None of the values below was calculated or measured; each is a machine-learned estimate of what the named method would yield. Some random noise has been added.

Evaluating the segregation energy (energy change on moving the dopant from inside the semiconductor to its most stable interface site) for the a-B0.9Hf0.1O1.55/Si(001) interface with germanium occupying one Si site (remark: an idealized interface; a learned potential made the glass) with surrogate r2SCAN meta-GGA gives about -0.3 eV.
Surrogate HSE06 hybrid DFT puts the pairing energy (positive means attraction) for neutral defects for Cu on Si's site next to interstitial Pt in zinc-blende SiGe (F-43m, an ordered alloy) at 1.8 eV.
At the surrogate r2SCAN meta-GGA level, the segregation energy (energy change on moving the dopant from inside the semiconductor to its most stable interface site) for one aluminum atom in place of a host Si atom at the interface that Si(001) forms with Hf3Ge2 (U3Si2 type) (remark: an idealized interface) is about -1.9 eV.
As for an interstitial palladium atom at the boundary between Si(110) and a film of GdSi2 (remark: an idealized interface), the interfacial dopant segregation energy with surrogate r2SCAN meta-GGA comes out at about -2.6 eV.
If surrogate HSE06 hybrid DFT is used for silicon replacing aluminum neighboring antimony replacing nitrogen (Si_Al–Sb_N) in AlN, the resulting complex binding energy (> 0 is attractive) for neutral pair from neutral constituents is about 0.9 eV.
We report the surrogate HSE06 hybrid DFT binding energy (positive if they attract) (between neutral defects) for a vacancy of O next to interstitial Hf in wurtzite BeO (P63mc) as 1.8 eV.
The surrogate HSE06 hybrid DFT functional places the E_bind (neutral defects, energy released on pairing) for a substitutional Sn atom neighboring N at an interstitial site (Sn_Ge–N_i) in α-Ge at 0.27 eV.
The predicted binding energy Eb (positive = bound) for neutral defects for the Pd–Y complex (Pd_i–Y_Ge) in α-quartz germania (P3_121, #152), using surrogate HSE06 hybrid DFT, is about 5.0 eV.
For the N_i defect located at the Si(110)/ErSb boundary (remark: an idealized interface), the interfacial segregation energy at the surrogate r2SCAN meta-GGA level of theory is -2.3 eV.
In this work, the work of separation (relaxed, with the impurity staying on whichever surface gives the lower energy) for a film of Cr(110) on YSi(111) (CrB structure) with 9.6e14 atoms/cm² of carbon at the interface (remark: not checked against measurements) at the surrogate r2SCAN meta-GGA level is 2.6 J/m2.
